Machine-learning estimates, not calculations

With surrogate r2SCAN+rVV10, we obtain for CoAl(110) on CaTiO3(001) (orthorhombic perovskite structure) (remark: this method failed a lab check: a work of adhesion's change between two substrates) an ideal work of separation (W_sep) of 1.09 J m⁻².